crystal & symmetry & functional & distance to the next valence band [eV] \\
\hline
K2Nb2O3F6 & Pnma & ML-r²SCAN & 0.00 \\
SnTl$_{4}$O$_{3}$ & P4/ncc, tetragonal & ML-r2SCAN+rVV10 & 0.28 \\
SrSc2F8 & C2/m & ML-r²SCAN & 0.15 \\
AuCuSeS$_{3}$ & P2$_{1}$/m, monoclinic & ML-r²SCAN & 0.14 \\
NaBa2ReO6 & Fm-3m & ML-r²SCAN & 0.00 \\
Sr$_{3}$In$_{2}$Se$_{6}$O$_{18}$ & R$\bar{3}$c, rhombohedral & ML-r²SCAN & 0.00 \\
Y$_{2}$Ge$_{3}$P$_{6}$ & C2/m, monoclinic & ML-r²SCAN & 0.30 \\
AcCs$_{3}$Sb$_{2}$O$_{6}$ & P$\bar{1}$, triclinic & ML-r²SCAN & 0.27 \\
HfSc$_{2}$O$_{4}$S & R$\bar{3}$m, rhombohedral & ML-r²SCAN & 0.02 \\
ZrLa$_{3}$K$_{3}$Se$_{8}$ & R$\bar{3}$m, rhombohedral & ML-r2SCAN+rVV10 & 0.00 \\
Cu$_{2}$LiSbO$_{4}$ & C2/c, monoclinic & ML-r²SCAN & 0.01 \\
K4InSbO6 & C2 & ML-r²SCAN & 0.01 \\
TlTaCl6 & C2/c & ML-r2SCAN+rVV10 & 0.00 \\
PbCoPa & F$\bar{4}$3m, cubic & ML-r²SCAN & 0.01 \\
C$_{14}$H$_{4}$N$_{4}$F$_{6}$ & P$\bar{1}$, triclinic & ML-r2SCAN+rVV10 & 0.32 \\
Cu$_{3}$K$_{2}$S$_{2}$F & R$\bar{3}$m, rhombohedral & ML-r2SCAN+rVV10 & 0.00 \\